Machine-learning estimates, not calculations

| crystal | functional | remark | result |
|---|---|---|---|
| fcc Ag(111) on a tetragonal Ga2AsP(001) [zincblende (100)] substrate | surrogate r2SCAN+rVV10 | this method failed a lab check: work of separation | work of separation per unit area 1.23 J/m2 |
| orthorhombic ZrGe2(010) on a hexagonal Sr(0001) substrate | surrogate r2SCAN+rVV10 | - | work of separation per unit area 2.27 J/m2 |
| Pm-3m Ti3AlN(110) on R-3m RbDyS2(10-14) | surrogate r2SCAN+rVV10 | this method failed a lab check: work of separation | work of separation per unit area 2.02 J/m2 |
| hexagonal NbAu2(10-10) on an antifluorite K2S(111) substrate | surrogate r2SCAN+rVV10 | this method failed a lab check: work of separation | work of separation per unit area 1.3 J/m2 |
| cubic TmAu(110) on a hexagonal NbAu2(10-10) substrate | surrogate r2SCAN+rVV10 | - | work of separation per unit area 3.38 J/m2 |
| hexagonal Ti3Se4(10-10) on a cubic LiZn(111) substrate | surrogate r2SCAN+rVV10 | - | work of separation per unit area 1.22 J/m2 |
| L12 CuAu3(111) on a hexagonal Hf3Al3C5(0001) substrate | surrogate r2SCAN+rVV10 | - | work of separation per unit area 3.18 J/m2 |
| cubic TaN(100) on a cubic FeS2(100) substrate | surrogate r2SCAN+rVV10 | this method failed a lab check: work of separation | work of separation per unit area 1.51 J/m2 |
| cubic MgAg(100) on an orthorhombic CaZrO3(100) substrate | surrogate r2SCAN+rVV10 | this method failed a lab check: work of separation | work of separation per unit area 1.27 J/m2 |
| P6/mmm YSi2(10-10) on Cmcm Ta3N5(001) | surrogate r2SCAN+rVV10 | this method failed a lab check: work of separation | work of separation per unit area 1.46 J/m2 |
| Pm-3m FeNi3(110) on Cmce CoGe2(110) | surrogate r2SCAN+rVV10 | - | work of separation per unit area 3.91 J/m2 |
| R-3c Cr2O3(01-12) on Pna21 ZnGeN2(010) | surrogate r2SCAN+rVV10 | - | work of separation per unit area 3.02 J/m2 |
| La(111)/Mo-terminated MoB2(0001) | surrogate r2SCAN+rVV10 | this method has passed no lab check, and failed one on pairs that react | interface separation energy 2.99 J/m2 |
| P63/mmc Ti2InN(10-10) on Pbcn Mo2C(101) | surrogate r2SCAN+rVV10 | - | work of separation per unit area 3.02 J/m2 |
| B2 ErMg(100) on a fluorite CaF2(110) substrate | surrogate r2SCAN+rVV10 | this method failed a lab check: work of separation | work of separation per unit area 1.16 J/m2 |
| P6/mmm YB2(11-20) on I-4 Ni3P(101) | surrogate r2SCAN+rVV10 | - | work of separation per unit area 3.45 J/m2 |